Formula  Space group  Method  Phonon-limited resistivity at 300 K [μΩ cm]
YbAuIn  P-62m, no. 189  ML-r2SCAN  26.5
AlFe6Ni2Au3  P4/mmm, no. 123  ML-r2SCAN  9.4